Surrogate-model predictions

crystal & method & remark & separation work [J m⁻²] \\
\hline
Immm Nb3B4(001) on P63/mmc Re(10-10) & surrogate r2SCAN+rVV10 & - & 4.91 \\
hexagonal Ru (0001)/tetragonal Zr$_2$Ni (110) stack & surrogate r2SCAN+rVV10 & - & 5.08 \\
cubic BP (111)B/trigonal MgCl$_2$ (0001) stack & surrogate r2SCAN+rVV10 & - & 0.2 \\
L21 Co$_2$FeSi (110)/monoclinic Pb$_2$O$_3$ (100) stack & surrogate r2SCAN+rVV10 & this method failed a lab check: work of separation & 2.25 \\
trigonal Sb$_2$Te (0001)/cubic Rb$_2$PbCl$_6$ (111) stack & surrogate r2SCAN+rVV10 & this method failed a lab check: work of separation & 0.5 \\
cubic ZrRu (100)/orthorhombic MgB$_4$ (001) stack & surrogate r2SCAN+rVV10 & this method failed a lab check: work of separation & 4.31 \\
rutile RuO$_2$ (101)/cubic BaS (100) stack & surrogate r2SCAN+rVV10 & this method failed a lab check: work of separation & 0.97 \\
cubic InSb (100)/half-Heusler YPtSb (100) stack & surrogate r2SCAN+rVV10 & - & 1.37 \\